Machine-learning estimates, not calculations

ML-estimated r2SCAN predicts that interstitial Fe atoms with charge +3 in cuprite Cu2O has a migration enthalpy of 0.55 eV.
ML-estimated r2SCAN predicts that mobile interstitial Sn, q = 0 in rock-salt MgO has a diffusion barrier of 0.87 eV.
ML-predicted HSE06 gives interstitially diffusing As in charge state -1 in C [Fd-3m] (diamond-cubic) a migration barrier of 5 eV.
ML-estimated r2SCAN gives mobile interstitial Re, q = +1 in GaN (wurtzite) a migration barrier of 1.49 eV.
ML-estimated HSE06 gives vacancy-mediated Zr_Ga (V_Ga partner) carrying total charge -2 in GaP (zinc-blende) a long-range migration barrier of 2.19 eV.
surrogate r2SCAN predicts that the interstitial Si atom in charge state +2 in SnO2 (rutile) has a migration barrier of 1.15 eV.
estimated r2SCAN predicts that W migration by the interstitial mechanism in ZnTe [F-43m] (zinc-blende, charge 0) has a kinetic barrier to long-range diffusion of 1.17 eV.
estimated r2SCAN gives Cd migration by the vacancy mechanism in SiC [F-43m] (3C, on Si's site, paired with a vacancy of Si, charge +2) a diffusion barrier of 4.9 eV.
estimated HSE06 predicts that Se_N–V_N pair in the -2 charge state in AlN [P63mc] (wurtzite) has a migration barrier of 5.09 eV.
ML-estimated r2SCAN gives nitrogen migration by the interstitial mechanism in HfSiO4 [I41/amd] (zircon-type, charge +1) a kinetic barrier to long-range diffusion of 1.87 eV.
estimated r2SCAN gives Ni in interstitial configuration carrying total charge +4 in TiO2 (rutile) a migration barrier of 1.26 eV.
ML-predicted r2SCAN gives Zr_N + V_N complex in WC-type TaN a migration barrier of 4.83 eV.
surrogate r2SCAN predicts that sulfur migration by the interstitial mechanism in AlAs [F-43m] (zinc-blende, charge +2) has a migration barrier of 1.21 eV.
surrogate r2SCAN gives the Lu interstitial with charge +3 in cubic BN a migration barrier of 2.91 eV.
ML-predicted r2SCAN predicts that S atom at an interstitial site carrying total charge +2 in zinc-blende GaAs has a migration barrier of 1.21 eV.
estimated r2SCAN gives F atom at an interstitial site carrying total charge +1 in germanium a migration barrier of 1.03 eV.
ML-estimated HSE06 gives the 0 state of the Si interstitial in β-Ga2O3 a rate-limiting migration barrier of 0.64 eV.
estimated r2SCAN gives P migration by the interstitial mechanism in SiO2 [P3221] (α-quartz, charge +5) a migration enthalpy of 1.97 eV.
surrogate r2SCAN gives the P_N-V_N pair in rock-salt ZrN a migration energy of 3.86 eV.
ML-r2SCAN predicts that Zn interstitial with charge 0 in Si3N4 (β-phase) has a migration energy of 0.1 eV.
ML-predicted r2SCAN gives As_Se bound to a nearest-neighbour Se vacancy in the +1 charge state in zinc-blende ZnSe a long-range migration barrier of 1.71 eV.
estimated r2SCAN gives Ni migration by the interstitial mechanism in SiGe [F-43m] (ordered zinc-blende, charge 0) a migration barrier of 0.57 eV.
ML-r2SCAN predicts that N hopping via vacancies in ZrO2 [P42/nmc] (tetragonal, on O's site, paired with a vacancy of O, charge -1) has an energy barrier for diffusion (excluding formation) of 3.17 eV.
ML-predicted HSE06 gives W interstitial in the +6 charge state in HfO2 [P21/c] (monoclinic) a hopping barrier for long-range diffusion of 2.46 eV.
ML-predicted r2SCAN gives mobile interstitial C [0] in Al2O3 (θ-phase) a migration barrier of 1.53 eV.
ML-r2SCAN gives the +1 state of Si-site La with an adjacent Si vacancy in silicon a rate-limiting migration barrier of 2.72 eV.
surrogate HSE06 gives Se on interstitial sites, q = 0 in La2O3 (hexagonal) an activation energy for migration of 0.83 eV.
surrogate r2SCAN gives the +2 state of C(i) in GeO2 [P3121] (α-quartz) a migration enthalpy of 1.32 eV.
ML-r2SCAN predicts that Zn migration by the vacancy mechanism in TiN [Fm-3m] (rock-salt, on N's site, paired with a vacancy of N) has a migration barrier of 3.35 eV.
ML-r2SCAN gives Sn_i^0 in Si2N2O (orthorhombic) a migration barrier of 0.93 eV.
ML-r2SCAN gives Sr on Ni moving with a neighbouring V_Ni in fcc Ni a migration energy of 1.67 eV.
estimated r2SCAN predicts that K(Ta) diffusing via V(Ta) in Ta [Im-3m] (bcc) has a migration enthalpy of 1.35 eV.